crystal  theory  remark  Schottky barrier Φn [eV]
monolayer HfS2 on Bi(0001)  ML-r²SCAN+rVV10 with HSE06 band edges  this method failed a lab check  0.23
TaC(100)–SnS monolayer interface  ML-r²SCAN+rVV10 with HSE06 band edges  this method failed a lab check  0.54
ZrSiS–Bi₂Te₃ monolayer interface  ML-r²SCAN+rVV10 with HSE06 band edges  this method failed a lab check  -0.26
Al(110)–α-In₂Se₃ monolayer (octahedral In down) interface  ML-r²SCAN+rVV10 with HSE06 band edges  this method failed a lab check  -0.34
monolayer WSe2 on MoSi2(110)  ML-r²SCAN+rVV10 with HSE06 band edges  this method failed a lab check  0.58
monolayer BiOBr on IrTe2  ML-r²SCAN+rVV10 with HSE06 band edges  this method failed a lab check  0.17
monolayer WSSe (S side down) on TiN(100)  ML-r²SCAN+rVV10 with HSE06 band edges  this method failed a lab check  0.13
Bi(0001)–BiOBr monolayer interface  ML-r²SCAN+rVV10 with HSE06 band edges  this method failed a lab check  -0.30
monolayer α-In2Se3 (tetrahedral In down) on Fe(110)  ML-r²SCAN+rVV10 with HSE06 band edges  this method failed a lab check  0.36
Ta(111)–arsenene monolayer interface  ML-r²SCAN+rVV10 with HSE06 band edges  this method failed a lab check  1.31
ZrN(100)–GaS monolayer interface  ML-r²SCAN+rVV10 with HSE06 band edges  this method failed a lab check  0.43
Al(111)–PdSe₂ monolayer interface  ML-r²SCAN+rVV10 with HSE06 band edges  this method failed a lab check  0.93
monolayer WS2 on Hf(10-10)  ML-r²SCAN+rVV10 with HSE06 band edges  this method failed a lab check  0.84
Pb(110)–SnS monolayer interface  ML-r²SCAN+rVV10 with HSE06 band edges  this method failed a lab check  0.77
monolayer SnO on AuIn2(111)  ML-r²SCAN+rVV10 with HSE06 band edges  this method failed a lab check  1.69
TaSe₂–SnO monolayer interface  ML-r²SCAN+rVV10 with HSE06 band edges  this method failed a lab check  3.06
Y(101̄0)–Sb₂Te₃ monolayer interface  ML-r²SCAN+rVV10 with HSE06 band edges  this method failed a lab check  0.02
monolayer WSSe (Se side down) on TiN(100)  ML-r²SCAN+rVV10 with HSE06 band edges  this method failed a lab check  0.27
WSi₂(110)–phosphorene monolayer interface  ML-r²SCAN+rVV10 with HSE06 band edges  this method failed a lab check  0.50
Zr(0001)–MoSe₂ monolayer interface  ML-r²SCAN+rVV10 with HSE06 band edges  this method failed a lab check  0.72
TiSe₂–PtS₂ monolayer interface  ML-r²SCAN+rVV10 with HSE06 band edges  this method failed a lab check  1.18
Bi(0001)–HfSe₂ monolayer interface  ML-r²SCAN+rVV10 with HSE06 band edges  this method failed a lab check  0.19
As(011̄2)–MoS₂ monolayer interface  ML-r²SCAN+rVV10 with HSE06 band edges  this method failed a lab check  0.40
monolayer PdSe2 on Ru(10-11)  ML-r²SCAN+rVV10 with HSE06 band edges  this method failed a lab check  1.14